A fitted model's guesses:

[ML-r²SCAN+rVV10] Nb (110) on top of Pt2Si (112) (remark: this method failed a lab check): W_sep = 4.20 J m-2
[ML-RPBE] Na5 O6 W1 (C2/m), (110) surface plane: DFT-RPBE adsorption energy E_ads of N = 1.38 eV
[ML-DFT-r2SCAN] B12 C1 La1 Pd2 (I4mm): predicted band-gap energy = 0.00 eV
[ML-DFT-r2SCAN] B6 Ba2 Os3 Ru3 Sr1 (Cmme): predicted band-gap energy = 0.00 eV
[ML-r²SCAN+U] O48 Pb1 Sn7 W16 (C2/m): K_0 = 71 GPa
[ML-r²SCAN with HSE06's shift] 67PbO–8.1In2O3–13HfO2–11.9WO3 glass (mol%) (remark: a learned potential made the glass; this method failed a lab check): predicted Tauc gap = 3.00 eV
[ML-DFT-r2SCAN] amorphous SiO2/HfO2 with a mixed-oxide dipole layer (75% Sc, 25% Sr) (remark: a learned potential made the glass; this method failed a lab check; the HfO2 is largely crystalline): threshold-voltage change (ΔV_TH) = -0.453 V
[ML-r²SCAN+rVV10 with HSE06 band edges] V (110) on top of LaInO3 (100): n-type Schottky barrier height = 0.55 eV